These calculated values have been blurred a little, so none is exact

[approximate HSE06] HfO2 [Pca21], La on Hf's site next to Zr on Hf's site (remark: the host may rearrange around La_Hf–Zr_Hf(+1); the host may rearrange around La_Hf–Zr_Hf(+2)): charge-state transition level (+2/+1) referenced to the VBM = 0.97 eV
[approximate HSE06] alpha-Al2O3 [R-3c], C on Al's site next to Ge on Al's site (remark: C_Al–Ge_Al(-2) has rearranged away from the named sites; the host may rearrange around C_Al–Ge_Al(-2)): charge-state transition level (0/-2) referenced to the VBM = 5.57 eV
[approximate HSE06] HZO [Pc], Y–vacancy complex (Y(Hf)–V(O)), ordered alloy phase: charge-state transition level (-1/-3) referenced to the VBM = 5.05 eV